Output of a DFT surrogate for possibly hypothetical materials (not calculations)

[ML-r²SCAN, quasi-harmonic to first order] PuThPt4S8 (No. 162): mean linear thermal expansion at 300 K by r2SCAN = 6.0 10⁻⁶/K
[ML-r²SCAN with HSE06 band edges] VGe2/3C-SiC(100) Schottky junction (remark: this method failed a lab check): electron barrier = 0.43 eV